Formula & Space group & Theory & Electronic polarisability [Å³ per formula unit] \\
\hline
BrHOSr & C2/m, No. 12 & ML-DFT (r2SCAN) & 7.8 \\
NaBaAlTeO6 & F-43m & ML-DFT (r2SCAN) & 13.2 \\
Cd$_3$Ga$_3$Ge$_2$O$_{14}$Sb & P321, No. 150 & ML-hybrid DFT (HSE06) & 31.7 \\
InS$_6$Y$_3$ & Ia$\bar{3}$, No. 206 & ML-r2SCAN and r2SCAN+rVV10 & 37.6 \\
BaCu2SnS4 & I222 & ML-hybrid DFT (HSE06) & 28.5 \\
CaO$_{11}$Sn$_4$Ti & Pna2$_1$, No. 33 & ML-r2SCAN+U and HSE06 & 25.0 \\
Co$_3$La$_8$O$_{16}$ & P1, No. 1 & ML-hybrid DFT (HSE06) & 57.3 \\
AgFeO$_4$P & Pnma, No. 62 & ML-hybrid DFT (HSE06) & 8.7 \\
CoIO$_6$Sr & P312, No. 149 & ML-hybrid DFT (HSE06) & 13.5 \\
Ac$_2$O$_7$SbSc & Imma, No. 74 & ML-hybrid DFT (HSE06) & 18.9 \\
FeO2 & P63mc & ML-r2SCAN+U and r2SCAN+U+rVV10 & 5.43 \\
Sr3Al3P5 & R-3c & ML-hybrid DFT (HSE06) & 43.1 \\
BeCuErLaLi$_3$S$_6$ & P$\bar{1}$, No. 2 & ML-r2SCAN and r2SCAN+rVV10 & 31.4 \\
F$_2$Mg$_3$Mn$_2$O$_{14}$V$_4$ & C2/m, No. 12 & ML-hybrid DFT (HSE06) & 32.3 \\
Ag2CdGeSeS3 & Cm & ML-r2SCAN and r2SCAN+rVV10 & 29.9 \\
F$_7$Rb$_3$Th & Cm, No. 8 & ML-hybrid DFT (HSE06) & 14.0 \\
F$_7$HfLi$_3$ & Cm, No. 8 & ML-DFT (r2SCAN) & 8.1 \\
La$_2$SSe$_2$ & P2$_1$/m, No. 11 & ML-DFT (r2SCAN) & 22.7 \\
Hf$_3$MgO$_{14}$Y$_2$Zr$_2$ & R$\bar{3}$, No. 148 & ML-DFT (r2SCAN) & 33.3 \\
AlAsIn$_2$Se$_3$ & P1, No. 1 & ML-r2SCAN+rVV10 and PBEsol & 32.2 \\
In$_2$Se$_2$Te & I4$_1$md, No. 109 & ML-hybrid DFT (HSE06) & 25.7 \\
Mg4NiO6 & R-3c & ML-hybrid DFT (HSE06) & 12.8 \\
Al4InAg5Se4S6 & I-4 & ML-hybrid DFT (HSE06) & 57.2 \\
CdAs2(Mn2O7)2 & P-1 & ML-hybrid DFT (HSE06) & 32.6 \\